# Properties predicted by machine learning for real and hypothetical materials (not simulated directly)

According to ML-r²SCAN+D3, amorphous Ge18Si13As28Se41 (remark: a learned potential made the glass) has an estimated gap without tail states of 1.58 eV.

According to ML-r2SCAN, In2 Sn1 (Pnma, #62) (remark: without LO-TO splitting) has a top optical phonon of 143 cm⁻¹.

At the ML-r²SCAN+rVV10 level, Mn1 Ra2 S3 (Pnma, #62) (at 300 K) shows an isotopically pure lattice thermal conductivity of 2.27 W/(m K).

At the ML-r²SCAN+rVV10 with HSE06 band edges level, ScAs (100) on Cu2ZnSnSe4 (100) (remark: this method failed a lab check) shows an electron barrier of 0.09 eV.

At the ML-r2SCAN level, Ga2 Te3 (I-42d, #122) shows a bulk modulus of 27.0 GPa.

At the ML-r2SCAN level, B4 Cr1 Zr1 (Cmmm, #65) shows a plasma frequency of 2.70 eV.

At the ML-r²SCAN+rVV10 level, bilayer FeOI2 (remark: this method failed a lab check) shows a work of separation of 0.268 J/m².

According to ML-r²SCAN+rVV10 with HSE06 band edges, a film of CaMoO4 (001) on BeAl2O4 (010) has a valence offset (film less substrate) of -0.41 eV.

According to ML-r2SCAN, Pt5 Ta1 Tb1 (C2/m, #12) (remark: 4f levels left out) has an estimated band gap of 0.00 eV.

At the ML-r2SCAN level, La3Al on amorphous Al2O3 (remark: a learned potential made the glass; this method failed a lab check) shows an effective work function of 3.38 eV.

At the ML-HSE06 with spin–orbit coupling level, the In0.5Al0.1875Ga0.3125As/Cd0.75Hg0.25S heterojunction on InP(001) (remark: this method failed a lab check) shows an electron barrier from the first layer into the second of -0.36 eV.

According to ML-r²SCAN+rVV10 with HSE06 band edges, I4/mmm K2MgH4(001) on Fm-3m HfO2(111), fit 2 has a valence offset (film less substrate) of 3.10 eV.